# Neural-network predictions

Formula	Method	Remark	Schottky barrier to the conduction band [eV]
P-6m2 ZrTe(11-20) on R-3m NaTmS2(10-14), fit 2	ML-r²SCAN+rVV10 with HSE06 band edges	this method failed a lab check; 4f levels left out	0.56
Fm-3m Ir(111) on F-43m CdSe(110)	ML-r²SCAN+rVV10 with HSE06 band edges	this method failed a lab check	-0.29
PrMg(110) (Pm-3m) deposited on SnSb2Te4(0001) (R-3m)	ML-r²SCAN+rVV10 with HSE06 band edges	this method failed a lab check; 4f levels left out	-0.10
ZrC(100) (Fm-3m) deposited on KAlF4(001) (P4/mbm)	ML-r²SCAN+rVV10 with HSE06 band edges	this method failed a lab check	5.17
PtSn(10-11) (P6_3/mmc) deposited on CaCl2(110) (Pnnm)	ML-r²SCAN+rVV10 with HSE06 band edges	this method failed a lab check	3.22
Pd(111) (Fm-3m) deposited on Si3Ge(112) (P-4m2) [diamond structure (110)]	ML-r²SCAN+rVV10 with HSE06 band edges	this method failed a lab check	0.49
HfW2(100) (Fd-3m) deposited on Li2Te(110) (Fm-3m), fit 3	ML-r²SCAN+rVV10 with HSE06 band edges	this method failed a lab check	0.95
W(111) (Im-3m) deposited on TbVO4(100) (I4_1/amd)	ML-r²SCAN+rVV10 with HSE06 band edges	this method failed a lab check; 4f levels left out	0.41